Lu2Mn2O7 (Fd-3m) by ML-r²SCAN -> I<sub>IR</sub> of the strongest band 5729 km/mol
UCe<sub>3</sub>K<sub>3</sub>S<sub>8</sub> (R-3m) by ML-r2SCAN+rVV10 and r2SCAN -> I<sub>IR</sub> of the strongest band 1781 km/mol